ML-r²SCAN shifted to the HSE06 gap predicts that Pb2GaSbSe5 (space group I41/amd) has a linear absorption coefficient (direct transitions, 589 nm) of 14.9 per μm.